Surrogate-model predictions

{"compound": "monoclinic ZrO₂", "system": "defect pair of substitutional Ga on the O site and substitutional Hf on the Zr site (Ga(O)–Hf(Zr))", "method": "ML-HSE06 hybrid DFT", "binding energy (positive if they attract) (between neutral defects) [eV]": 0.11}
{"compound": "w-AlN", "system": "defect pair of substitutional Ca on the Al site and substitutional Sc on the Al site (Ca(Al)–Sc(Al))", "method": "surrogate HSE06 hybrid DFT", "remark": "shallow levels aren't counted", "transition level above valence band (+1/0) [eV]": 0.51}
{"compound": "alpha-quartz SiO₂", "system": "defect pair of substitutional Sr on the Si site and an interstitial vanadium atom", "method": "estimated HSE06 hybrid DFT", "binding energy (positive if they attract) (Sr_Si(-2) + vanadium_i(+2) → Sr_Si–vanadium_i(0)) [eV]": 3.83}
{"compound": "zinc-blende GaAs", "space_group": "F-43m", "system": "Ga on As's site next to K on Ga's site", "method": "ML-HSE06 hybrid DFT", "remark": "shallow levels aren't counted", "transition level above valence band (+2/+1) [eV]": 0.08}
{"compound": "ZnS", "space_group": "F-43m", "system": "Ge migration by the vacancy mechanism, zinc-blende, on Zn's site, paired with a vacancy of Zn, charge -2", "method": "ML-predicted r2SCAN meta-GGA", "migration barrier [eV]": 1.64}
{"compound": "rhombohedral LaAlO₃", "system": "defect pair of substitutional Ag on the Al site and substitutional As on the Al site (Ag(Al)–As(Al))", "method": "estimated HSE06 hybrid DFT", "remark": "shallow levels aren't counted", "transition level above valence band (+2/+1) [eV]": 0.68}
{"compound": "zincblende InP", "space_group": "F4̄3m", "system": "defect pair of substitutional Ta on the In site and substitutional Ti on the In site (Ta(In)–Ti(In))", "method": "ML-estimated HSE06 hybrid DFT", "binding energy (positive if they attract) (between neutral defects) [eV]": 0.13}
{"compound": "zincblende AlAs", "space_group": "F4̄3m", "system": "defect pair of substitutional Te on the As site and an interstitial Cu atom (Te(As)–Cuᵢ)", "method": "ML-HSE06 hybrid DFT", "binding energy (positive if they attract) (Fermi level at the valence band's top) [eV]": -0.32}
{"compound": "o-HfO₂", "space_group": "Pca2₁", "system": "defect pair of substitutional Te on the O site and the O vacancy (Te(O)–V(O))", "method": "ML-estimated HSE06 hybrid DFT", "binding energy (positive if they attract) (Te_O(+4) + v_O(+2) → Te_O–v_O(+6)) [eV]": -0.17}
{"compound": "wurtzite ZnO", "system": "defect pair of substitutional Y on the Zn site and an interstitial Cr atom (Y(Zn)–Crᵢ)", "method": "ML-predicted HSE06 hybrid DFT", "binding energy (positive if they attract) (Y_Zn(+1) + Cr_i(+3) → Y_Zn–Cr_i(+4)) [eV]": -1.46}
{"compound": "beta-Si₃N₄", "system": "defect pair of substitutional Sn on the Si site and an interstitial Cr atom (Sn(Si)–Crᵢ)", "method": "surrogate HSE06 hybrid DFT", "remark": "shallow levels aren't counted", "transition level above valence band (+3/+2) [eV]": 0.11}
{"compound": "InGaZnO₄", "space_group": "P2/m", "system": "defect pair of substitutional Na on the Ga site and substitutional Ta on the Ga site (Na(Ga)–Ta(Ga)), compositionally ordered alloy", "method": "estimated HSE06 hybrid DFT", "remark": "shallow levels aren't counted", "transition level above valence band (+1/0) [eV]": 0.43}